Surrogate-model predictions

A complex of Ni at an interstitial site and one C atom in place of a host Al atom at nearest-neighbour separation in α-Al2O3 was studied in surrogate HSE06, where its energy released by the reaction C_Al(+1) + Ni_i(+2) → C_Al–Ni_i(+3) equals 0.76 eV.
Cr migration by the interstitial mechanism in ZrO2 [P42/nmc] (tetragonal, charge +2) was studied in ML-predicted HSE06, where its energy barrier for diffusion (excluding formation) equals 1.77 eV.
Within ML-estimated HSE06, a complex of Se at an O site and a vacancy on the Be site in wurtzite BeO [P63mc] is found to have a E_B (neutral) of 4.58 eV.
Within estimated HSE06, Al on the Si site next to vanadium in an interstitial position in quartz (SiO2) [P3221] (remark: shallow levels aren't counted) is found to have a (+1/0) thermodynamic transition level above the valence band edge of 4.5 eV.